Surrogate-model predictions

[ML-estimated DFT-HSE06] monoclinic HfO2 (P21/c), Al on Hf's site next to As on Hf's site: binding energy for (Al_Hf-As_Hf)′′ formed from Al_Hf′ + As_Hf′ (energy released on pairing) = 0.11 eV
[ML-DFT-HSE06] 4H-CSi, Ge-on-Si substitution adjacent to a Pt-on-Si substitution: binding energy for (Ge_Si-Pt_Si)^{×} formed from Ge_Si^{×} + Pt_Si^{×} (energy released on pairing) = -0.02 eV